Th<sub>4</sub>PdAs<sub>3</sub> (thorium palladium arsenide) in Cmcm, orthorhombic, (131) slab / ML-r2SCAN+rVV10 / surface energy 1.3 J/m2
intermetallic MnSc<sub>3</sub> in Pm-3m, cubic / ML-r²SCAN / mean linear thermal expansion at 300 K 12 ppm/K